Estimates from a network trained on simulations (not simulated directly):

compound  theory  remark  result
Te50S27Sb23 glass  ML-r2SCAN with HSE06's shift  a learned potential made the glass; this method failed a lab check  estimated Tauc optical gap 0.7 eV
β-Al0.5In0.25Ga1.25O3/β-AlIn0.25Ga0.75O3 heterojunction on a (010) β-Ga2O3 substrate  an ML model of a dielectric-dependent hybrid + spin-orbit coupling  this method failed a lab check  conduction-band offset (β-AlIn0.25Ga0.75O3 minus β-Al0.5In0.25Ga1.25O3) 0.4 eV